Crystal & Theory & Remark & Result \\
\hline
interface of InGaAs (In fraction 0.5) with AlAs on a (110) Ge substrate & ML-HSE06+SOC & this method failed a lab check & VBO (In$_{0.5}$Ga$_{0.5}$As − AlAs) 0.8 eV \\
Al0.4375Ga0.5625As0.75P0.25/Zn0.1875Mg0.8125S0.75Se0.25 on Si0.3125Ge0.6875(001) & ML-HSE06+SOC & this method failed a lab check & VBO (Al$_{0.4375}$Ga$_{0.5625}$As$_{0.75}$P$_{0.25}$ − Zn$_{0.1875}$Mg$_{0.8125}$S$_{0.75}$Se$_{0.25}$) 1.9 eV \\
In0.625Ga0.375P/In0.5625Ga0.4375As on GaAs(001) & ML-HSE06+SOC & this method failed a lab check & VBO (In$_{0.625}$Ga$_{0.375}$P − In$_{0.5625}$Ga$_{0.4375}$As) -0.6 eV \\
interface of In$_{0.8125}$Al$_{0.1875}$As$_{0.4375}$P$_{0.5625}$ with In$_{0.5625}$Al$_{0.125}$Ga$_{0.3125}$As$_{0.875}$Sb$_{0.125}$ on a (110) InP substrate & ML-HSE06+SOC & this method failed a lab check & VBO (In$_{0.8125}$Al$_{0.1875}$As$_{0.4375}$P$_{0.5625}$ − In$_{0.5625}$Al$_{0.125}$Ga$_{0.3125}$As$_{0.875}$Sb$_{0.125}$) -0.5 eV \\
interface of AlAs with In$_{0.75}$Al$_{0.25}$As$_{0.3125}$P$_{0.6875}$ on a (001) GaAs substrate & ML-HSE06+SOC & this method failed a lab check & VBO (AlAs − In$_{0.75}$Al$_{0.25}$As$_{0.3125}$P$_{0.6875}$) -0.3 eV \\
interface of AlGaN (Al fraction 0.6875) with InGaN (In fraction 0.1875) on a (0001) Al$_{0.5625}$Ga$_{0.4375}$N substrate & ML-HSE06+SOC & this method failed a lab check & VBO (Al$_{0.6875}$Ga$_{0.3125}$N − In$_{0.1875}$Ga$_{0.8125}$N) -0.8 eV \\
interface of Al$_{0.6875}$Ga$_{0.3125}$As$_{0.6875}$P$_{0.3125}$ with HgMgS (Hg fraction 0.6875) on a (110) GaAs substrate & ML-HSE06+SOC & this method failed a lab check & VBO (Al$_{0.6875}$Ga$_{0.3125}$As$_{0.6875}$P$_{0.3125}$ − Hg$_{0.6875}$Mg$_{0.3125}$S) 0.5 eV \\
interface of In$_{0.5625}$Al$_{0.0625}$Ga$_{0.375}$As with Al$_{0.25}$Ga$_{0.75}$As$_{0.0625}$Sb$_{0.9375}$ on a (001) GaAs substrate & ML-HSE06+SOC & this method failed a lab check & VBO (In$_{0.5625}$Al$_{0.0625}$Ga$_{0.375}$As − Al$_{0.25}$Ga$_{0.75}$As$_{0.0625}$Sb$_{0.9375}$) -0.8 eV \\
interface of In$_{0.4375}$Al$_{0.5625}$As$_{0.9375}$P$_{0.0625}$ with InGaP (In fraction 0.375) on a (001) GaAs substrate & ML-HSE06+SOC & this method failed a lab check & VBO (In$_{0.4375}$Al$_{0.5625}$As$_{0.9375}$P$_{0.0625}$ − In$_{0.375}$Ga$_{0.625}$P) 0.3 eV \\
interface of SiGe (Ge fraction 0.875) with SiSn (Sn fraction 0.125) on a (110) In$_{0.25}$Ga$_{0.75}$As substrate & ML-HSE06+SOC & this method failed a lab check & VBO (Si$_{0.125}$Ge$_{0.875}$ − Si$_{0.875}$Sn$_{0.125}$) 0.4 eV \\
interface of GaSb with GaAsSb (Sb fraction 0.9375) on a (001) GaP substrate & ML-HSE06+SOC & this method failed a lab check & VBO (GaSb − GaAs$_{0.0625}$Sb$_{0.9375}$) 0.1 eV \\
interface of InAs with InAlSb (In fraction 0.1875) on a (001) InP substrate & ML-HSE06+SOC & this method failed a lab check & VBO (InAs − In$_{0.1875}$Al$_{0.8125}$Sb) -0.5 eV \\
interface of SiGe (Ge fraction 0.125) with Si$_{0.8125}$Ge$_{0.0625}$Sn$_{0.125}$ on a (001) Ge$_{0.9}$Sn$_{0.1}$ substrate & ML-HSE06+SOC & this method failed a lab check & VBO (Si$_{0.875}$Ge$_{0.125}$ − Si$_{0.8125}$Ge$_{0.0625}$Sn$_{0.125}$) 0.0 eV \\
interface of ZnMgTe (Zn fraction 0.4375) with HgZnTe (Hg fraction 0.4375) on a (001) In$_{0.625}$Al$_{0.375}$As substrate & ML-HSE06+SOC & this method failed a lab check & VBO (Zn$_{0.4375}$Mg$_{0.5625}$Te − Hg$_{0.4375}$Zn$_{0.5625}$Te) -0.7 eV \\
interface of In$_{0.5}$Ga$_{0.5}$As$_{0.25}$P$_{0.75}$ with AlAsSb (Sb fraction 0.375) on a (001) GaAs substrate & ML-HSE06+SOC & this method failed a lab check & VBO (In$_{0.5}$Ga$_{0.5}$As$_{0.25}$P$_{0.75}$ − AlAs$_{0.625}$Sb$_{0.375}$) -0.4 eV \\
GaAs0.6875P0.3125/Zn0.0625Mg0.9375S0.8125Se0.1875 on GaAs(110) & ML-HSE06+SOC & this method failed a lab check & VBO (GaAs$_{0.6875}$P$_{0.3125}$ − Zn$_{0.0625}$Mg$_{0.9375}$S$_{0.8125}$Se$_{0.1875}$) 2.2 eV \\
interface of ZnMgS (Zn fraction 0.5) with ZnS on a (001) GaAs substrate & ML-HSE06+SOC & this method failed a lab check & VBO (Zn$_{0.5}$Mg$_{0.5}$S − ZnS) -0.6 eV \\
interface of In$_{0.4375}$Al$_{0.25}$Ga$_{0.3125}$As$_{0.625}$P$_{0.375}$ with Ge on a (001) AlAs$_{0.25}$Sb$_{0.75}$ substrate & ML-HSE06+SOC & this method failed a lab check & VBO (In$_{0.4375}$Al$_{0.25}$Ga$_{0.3125}$As$_{0.625}$P$_{0.375}$ − Ge) -0.8 eV \\
interface of Al$_{0.125}$Ga$_{0.875}$As$_{0.8125}$P$_{0.1875}$ with GaAs on a (001) Al$_{0.25}$Ga$_{0.75}$As substrate & ML-HSE06+SOC & this method failed a lab check & VBO (Al$_{0.125}$Ga$_{0.875}$As$_{0.8125}$P$_{0.1875}$ − GaAs) -0.1 eV \\
Ge0.875Sn0.125/InAs0.75Sb0.25 on InAs(001) & ML-HSE06+SOC & this method failed a lab check & VBO (Ge$_{0.875}$Sn$_{0.125}$ − InAs$_{0.75}$Sb$_{0.25}$) 0.4 eV \\
interface of InGaP (In fraction 0.875) with GaAs on a (001) InP substrate & ML-HSE06+SOC & this method failed a lab check & VBO (In$_{0.875}$Ga$_{0.125}$P − GaAs) -0.6 eV \\
interface of In$_{0.875}$Ga$_{0.125}$As$_{0.125}$P$_{0.875}$ with InGaAs (In fraction 0.25) on a (001) InP substrate & ML-HSE06+SOC & this method failed a lab check & VBO (In$_{0.875}$Ga$_{0.125}$As$_{0.125}$P$_{0.875}$ − In$_{0.25}$Ga$_{0.75}$As) -0.4 eV \\
interface of InP with Hg$_{0.5}$Zn$_{0.5}$Se$_{0.6875}$Te$_{0.3125}$ on a (110) InP substrate & ML-HSE06+SOC & this method failed a lab check & VBO (InP − Hg$_{0.5}$Zn$_{0.5}$Se$_{0.6875}$Te$_{0.3125}$) -0.4 eV \\
interface of GaAsSb (Sb fraction 0.375) with AlGaAs (Al fraction 0.25) on a (001) In$_{0.125}$Al$_{0.875}$As substrate & ML-HSE06+SOC & this method failed a lab check & VBO (GaAs$_{0.625}$Sb$_{0.375}$ − Al$_{0.25}$Ga$_{0.75}$As) 0.6 eV \\